Estimated by a model fitted to DFT

When migration of the Hf interstitial in 4H-SiC (singly positive) is calculated with estimated r2SCAN, the migration barrier is 2.14 eV.